Estimates for ideal, clean interfaces

[surrogate r2SCAN+rVV10] Pd(110) on top of Ru5Si3(010): work of separation = 4.22 J/m²
[surrogate r2SCAN+rVV10] PdCu3(110) on top of Fe(110): work of separation = 3.74 J/m²
[surrogate r2SCAN+rVV10] Ni2B(101) on top of SrZrN2(10-14) (remark: this method failed a lab check: work of separation): work of separation = 2.35 J/m²
[surrogate r2SCAN+rVV10] ZrTe(10-10) on top of Cu3Al(021): work of separation = 0.91 J/m²